Machine-learning estimates, not calculations

Mo2N(101) [I4_1/amd]/TiIr3(100) [Pm-3m]; ML-predicted r2SCAN+rVV10; work of separation: 5.8 J/m²
NdPt2(100) [Fd-3m]/SrO2(001) [I4/mmm]; ML-predicted r2SCAN+rVV10 (remark: this method failed a lab check: work of separation); work of separation: 1.9 J/m²
R-3m SrNiF6(11-20) on R-3c GaF3(0001); ML-predicted r2SCAN+rVV10; work of separation: 0.4 J/m²
FeCo(110) [Pm-3m]/Ba2ZnN2(101) [I4/mmm]; ML-predicted r2SCAN+rVV10 (remark: this method failed a lab check: work of separation); work of separation: 0.7 J/m²
Pm-3m SrTl(110) on Pm-3m TaIr3(110); ML-predicted r2SCAN+rVV10; work of separation: 3.4 J/m²
I4/mmm VNi3(001) on Pm-3m TbZn(110); ML-predicted r2SCAN+rVV10; work of separation: 3.6 J/m²
NbGa3(112) [I4/mmm]/ZrSi2(001) [Cmcm]; ML-predicted r2SCAN+rVV10; work of separation: 2.5 J/m²
YB4(100) [P4/mbm]/Co(110) [Fm-3m]; ML-predicted r2SCAN+rVV10; work of separation: 2.4 J/m²
Ac(111) [Fm-3m]/ZrRu(110) [Pm-3m]; ML-predicted r2SCAN+rVV10; work of separation: 2.5 J/m²
HoTe(100) [Fm-3m]/Pb(111) [Fm-3m]; ML-predicted r2SCAN+rVV10; work of separation: 0.8 J/m²
Im-3m Mo(110) on Immm Ti3B4(001); ML-predicted r2SCAN+rVV10; work of separation: 3.9 J/m²
Ni(110) [Fm-3m]/NaI(100) [Fm-3m]; ML-predicted r2SCAN+rVV10 (remark: this method failed a lab check: work of separation); work of separation: 0.8 J/m²
In(101) [I4/mmm]/NdS(100) [Fm-3m]; ML-predicted r2SCAN+rVV10; work of separation: 1 J/m²
Cmcm Y3Ge4(001) on R-3m Sb(0001); ML-predicted r2SCAN+rVV10; work of separation: 0.9 J/m²
Cmcm YGe3(010) on Pm-3m YAg(100); ML-predicted r2SCAN+rVV10; work of separation: 2.9 J/m²
R-3m PtCoO2(0001) on P63/m Nb3Se4(10-10); ML-predicted r2SCAN+rVV10; work of separation: 2.9 J/m²
C(111) [Fd-3m]/NaYS2(0001) [R-3m]; ML-predicted r2SCAN+rVV10; work of separation: 0.6 J/m²
TiTe2(0001) [P-3m1]/Cs2HgO2(101) [I4/mmm]; ML-predicted r2SCAN+rVV10 (remark: this method failed a lab check: work of separation); work of separation: 0.2 J/m²
Au(111)/B-terminated ZrB2(0001) interface; ML-predicted r2SCAN+rVV10 (remark: this method has passed no lab check, and failed one on pairs that react); work of separation: 2.7 J/m²
Pd3B(001) [Pnma]/Ti2AlN(0001) [P6_3/mmc]; ML-predicted r2SCAN+rVV10; work of separation: 4.6 J/m²
W(100) [Im-3m]/HfSi2(010) [Cmcm]; ML-predicted r2SCAN+rVV10; work of separation: 4.9 J/m²
BeTe(100) [F-43m]/NiO(100) [Fm-3m]; ML-predicted r2SCAN+rVV10; work of separation: 1.4 J/m²
GaN(110) [F-43m]/C(110) [Fd-3m]; ML-predicted r2SCAN+rVV10; work of separation: 2.9 J/m²
Be(0001)/diamond-structured C(001) interface; ML-predicted r2SCAN+rVV10 (remark: this method failed its lab check); work of separation: 3 J/m²
MgB2(10-10) [P6/mmm]/Mo3Te4(10-11) [R-3]; ML-predicted r2SCAN+rVV10; work of separation: 1.1 J/m²
TbZn(110) [Pm-3m]/InF3(0001) [R-3c]; ML-predicted r2SCAN+rVV10 (remark: this method failed a lab check: work of separation); work of separation: 2.7 J/m²
W(110) on IrO2(110) (rutile structure); ML-predicted r2SCAN+rVV10 (remark: this method has passed no lab check, and failed one on pairs that react); work of separation: 4.2 J/m²
Pb(001)/LiF(001) interface; ML-predicted r2SCAN+rVV10 (remark: this method failed a lab check: a work of adhesion's change between two substrates); work of separation: 0.2 J/m²
I4/mcm CuAl2(110) on P4/nmm PrOBr(001); ML-predicted r2SCAN+rVV10 (remark: this method failed a lab check: work of separation); work of separation: 0.3 J/m²
NbRh3(110) [Pm-3m]/HoTl(110) [Pm-3m]; ML-predicted r2SCAN+rVV10; work of separation: 4.2 J/m²
PtF4(110) [Fdd2]/Ag2ZnSiO4(010) [Pc]; ML-predicted r2SCAN+rVV10; work of separation: 1.5 J/m²
Ti2InN(0001) [P6_3/mmc]/IrSi(011) [Pnma]; ML-predicted r2SCAN+rVV10; work of separation: 4.8 J/m²